ordered Ga₀.₅Al₀.₅Sb [P4̄m2, No. 115], Sb_Al center, in the growth that favours it most
functional: ML-r²SCAN+rVV10 with HSE06 band edges
remark: further charges may be stable
defect formation enthalpy with the Fermi energy at midgap: 1.4 eV

AgCd2InS4 [I-42m], In vacancy, in the growth that favours it most
functional: ML-r²SCAN with HSE06 band edges
remark: further charges may be stable
defect formation enthalpy with the Fermi energy at midgap: 2.8 eV

zinc tin phosphide ZnSnP₂ [P4̄2c, No. 112], Co_Zn center, in the growth that favours it most
functional: ML-r²SCAN with HSE06 band edges
remark: further charges may be stable
defect formation enthalpy with the Fermi energy at midgap: 1.2 eV

barium telluride BaTe₂ [I4/mcm, No. 140], Cu_Te center, in the growth that favours it most
functional: ML-r²SCAN with HSE06 band edges
remark: further charges may be stable
defect formation enthalpy with the Fermi energy at midgap: 1.8 eV

MgHgCd2S4 [I-42m], Al on Mg's site, in the growth that favours it most
functional: ML-r²SCAN+rVV10 with HSE06 band edges
remark: further charges may be stable
defect formation enthalpy with the Fermi energy at midgap: -0.4 eV

CsK2TaO4 [P63mc], Ta vacancy, in the growth that favours it most
functional: ML-r²SCAN with HSE06 band edges
remark: further charges may be stable
defect formation enthalpy with the Fermi energy at midgap: 3.9 eV

BaSi₇P₁₀ [P1, No. 1], O_P center, in the growth that favours it most
functional: ML-r²SCAN with HSE06 band edges
remark: further charges may be stable
defect formation enthalpy with the Fermi energy at midgap: 0.6 eV

Sr2SnO4 [Cmce], Tb on Sr's site, in the growth that favours it most
functional: ML-r²SCAN with HSE06 band edges
remark: further charges may be stable
defect formation enthalpy with the Fermi energy at midgap: -0.2 eV